Values estimated by a neural network for possibly hypothetical materials

Within ML-r2SCAN meta-GGA, the (11-23) surface of B2Se3 [R32] (from the bulk band edges) is found to have a VBM depth below vacuum of 5.94 eV.
LiMn$_2$Ni$_5$O$_{12}$ [R-3m, no. 166] was studied in ML-r2SCAN+U+rVV10 (remark: without LO-TO splitting), where its highest optical phonon frequency at Γ equals 679 1/cm.
Within ML-RPBE, the (20-1) surface of Lu3HfTi3O12 [C2/m] is found to have an E$_{ads}$(S) from RPBE of -1.26 eV.
Within ML-HSE06 with spin-orbit coupling where it matters, averaged at 300 K, over all directions, chalcopyrite BeSnP$_2$ is found to have an average effective mass of holes with the HSE06 hybrid functional of 0.39 m₀.
Within ML-r2SCAN+rVV10, C20H12O5W [P31m] (remark: without LO-TO splitting) is found to have a highest optical phonon frequency at Γ of 3243 1/cm.
Within ML-HSE06 + spin-orbit coupling, the interface of Cu with Si$_{0.8125}$Ge$_{0.1875}$, strained to Si (001) (remark: this method failed a lab check) is found to have a valence-band offset (first layer minus the second layer) of 0.11 eV.
Pt7PdF16 [R-3m] was studied in ML-PBE0, where its E$_{form}$ equals -1.09 eV atom⁻¹.
Cs$_3$BeTl$_6$Zn$_2$Br$_{15}$ [I4/mcm, no. 140] was studied in ML-r2SCAN+rVV10, where its predicted band gap equals 3.39 eV.
A neutral Cr vacancy in CrTa3CN3 [P3m1] (Cr-rich) was studied in ML-r2SCAN meta-GGA, where its energy of formation equals 0.81 eV.
Ga$_{10}$Te$_6$As$_3$P$_3$ [P-1, no. 2] was studied in ML-r2SCAN meta-GGA, where its effective hole mass equals 0.48 m₀.
YBiCl$_6$ [C2, no. 5] (T/K = 300) was studied in ML-r2SCAN+rVV10, where its isotopically pure lattice thermal conductivity equals 0.74 W/(m·K).
Within ML-r2SCAN meta-GGA, Y$_5$Mg$_6$Sb$_4$Se$_6$S$_4$ [P4$_3$32, no. 212] is found to have a rigidity modulus of 28.5 GPa.